Surrogate-model predictions

{"formula": "sphalerite (ZnS)", "case": "complex of an I atom occupying a S site and Nb on the Zn site", "xc": "ML-HSE06", "remark": "shallow levels aren't counted", "depth of the +1/0 level below the CBM [eV]": 0.9}
{"formula": "β-Si3N4", "case": "As_Si-Li_Si pair", "xc": "ML-estimated HSE06", "remark": "shallow levels aren't counted", "CBM-referenced depth of ε(-2/-4) [eV]": 0.74}
{"formula": "α-quartz SiO2", "case": "Si vacancy paired with a F atom at an interstitial site", "xc": "ML-predicted HSE06", "remark": "shallow levels aren't counted", "CBM-referenced depth of ε(0/-1) [eV]": 5.19}
{"formula": "wurtzite GaN", "case": "nearest-neighbour pair of Ti on the Ga sublattice and F at a site normally held by N", "xc": "ML-predicted HSE06", "remark": "shallow levels aren't counted", "+2/+1 transition level relative to the CBM (downward) [eV]": 0.93}